Machine-learning estimates, not calculations

SiC (P63mc), Zr migration by the vacancy mechanism, 4H, on Si's site, paired with a vacancy of Si, charge -1
functional: estimated r²SCAN
migration barrier: 3.86 eV

α-quartz SiO2, interstitial gallium diffusion, +1 charge state
functional: ML-predicted r²SCAN
migration barrier: 0.35 eV

β-Ga2O3, interstitial niobium diffusion, +4 charge state
functional: ML-predicted r²SCAN
migration barrier: 1.32 eV

diamond-cubic Ge, interstitial cobalt diffusion, +3 charge state
functional: surrogate r²SCAN
migration barrier: 0.72 eV

bcc Mo, V_Mo-mediated F_Mo diffusion
functional: ML-estimated r²SCAN
migration barrier: 1.19 eV

tetragonal ZrO2, V_Zr-mediated Ge_Zr diffusion, -4 charge state
functional: ML-estimated r²SCAN
migration barrier: 2.67 eV

diamond-cubic Si, V_Si-mediated Hf_Si diffusion, neutral
functional: ML-r²SCAN
migration barrier: 2.26 eV

zinc-blende GaP, interstitial iodine diffusion, -1 charge state
functional: surrogate r²SCAN
migration barrier: 1 eV